Estimates from a network trained on simulations (not calculations).

We ran ML-r²SCAN on a-Ge₂₇.₂Y₇.₉Ti₂.₆O₄₃.₆N₁₈.₇ (remark: a learned potential made the glass) and found that its estimated gap with tail states is 2.67 eV. When amorphous Si50Mg34Sr16 oxide is calculated with ML-r²SCAN (remark: a learned potential made the glass), the estimated gap with tail states is 4.32 eV. When amorphous arsenic-selenium (16 at.% As and 84 at.% Se) is calculated with ML-r²SCAN+D3 (remark: a learned potential made the glass), the estimated gap without tail states is 1.61 eV. We ran ML-r²SCAN+D3 on amorphous gallium-sulfur (13 at.% Ga and 87 at.% S) (remark: a learned potential made the glass) and found that its estimated gap without tail states is 1.81 eV. We ran ML-HSE on gallium-germanium-silicon amorphous alloy (69 at.% Ga, 21 at.% Ge and 10 at.% Si) (remark: a learned potential made the glass) and found that its estimated gap without tail states is 1.86 eV. We ran ML-HSE on amorphous antimony-selenium (27 at.% Sb and 73 at.% Se) (remark: a learned potential made the glass) and found that its estimated gap without tail states is 1.38 eV. We ran ML-HSE on amorphous antimony-tellurium-selenium (48 at.% Sb, 40 at.% Te and 12 at.% Se) (remark: a learned potential made the glass) and found that its estimated gap without tail states is 1.25 eV. When amorphous Al63Se37 oxide is calculated with ML-HSE (remark: a learned potential made the glass), the estimated gap with tail states is 4.70 eV.